Approximate values: calculated results with some random noise added.

For the HfS3/MoS2 vdW heterojunction, the approximate r2SCAN+rVV10 with HSE06 band edges conduction band step from MoS2 to HfS3 is 0.1 eV.
Modelling the Ca(OH)2/WTeSe vdW heterojunction with approximate r2SCAN+rVV10 with HSE06 band edges, one finds that the conduction band step from WTeSe to Ca(OH)2 is about 2.7 eV.
Note that the approximate r2SCAN+rVV10 with HSE06 band edges conduction band step from WSi2N4 to MgAl2Se4 for the MgAl2Se4/WSi2N4 vdW heterojunction is -0.46 eV.
When the phosphorene/PtSeTe vdW heterojunction is treated with approximate r2SCAN+rVV10 with HSE06 band edges, the conduction band step from PtSeTe to phosphorene is -0.15 eV.
Applied to the In2Se3-tet/WSe2 vdW heterojunction, approximate r2SCAN+rVV10 with HSE06 band edges gives the conduction band step from WSe2 to In2Se3-tet as about -0.80 eV.
The approximate r2SCAN+rVV10 with HSE06 band edges number for the conduction band step from Mo0.25W0.75S2 to WSi2N4 of the WSi2N4/MoxW1−xS2 (x = 0.25) vdW heterojunction is about 1.0 eV.
The approximate r2SCAN+rVV10 with HSE06 band edges conduction band step from SnS to SnSe for the SnSe/SnS vdW heterojunction is about -0.3 eV.
Estimated conduction band step from In2Se3-tet to PtSeS for the PtSeS/In2Se3-tet vdW heterojunction (approximate r2SCAN+rVV10 with HSE06 band edges): -0.5 eV.
In approximate r2SCAN+rVV10 with HSE06 band edges, the conduction band step from PdS2 to WTeS associated with WTeS on PdS2 is -0.18 eV.
Note on the Bi2Te2Se/MoS2 vdW heterojunction: conduction band step from MoS2 to Bi2Te2Se with approximate r2SCAN+rVV10 with HSE06 band edges is about -1.3 eV.
For the PtSSe/SnSb2Te4 vdW heterojunction, the approximate r2SCAN+rVV10 with HSE06 band edges conduction band step from SnSb2Te4 to PtSSe is about 0.73 eV.
The approximate r2SCAN+rVV10 with HSE06 band edges functional places the conduction band step from WSe2 to Mo0.5W0.5S2 for the MoxW1−xS2 (x = 0.5)/WSe2 vdW heterojunction at about -0.12 eV.
The conduction band step from WTe2 to HfSSe obtained with approximate r2SCAN+rVV10 with HSE06 band edges for HfSSe on WTe2 (remark: unreliable, as it has next to no gap) is -1.43 eV.
Property: conduction band step from WSi2N4 to MgCl2; system: MgCl2 on WSi2N4; approximate r2SCAN+rVV10 with HSE06 band edges value: 1.5 eV.
Turning to the arsenene/SnSe vdW heterojunction, the approximate r2SCAN+rVV10 with HSE06 band edges conduction band step from SnSe to arsenene amounts to about -0.20 eV.
